Crystal; Space group; Theory; CBM effective mass [m₀]
monoclinic GeAs2Se5; C2; ML-r²SCAN+rVV10; 0.49
rhombohedral Cs24GaPd3AuI22; R-3; ML-r²SCAN+rVV10; 4.6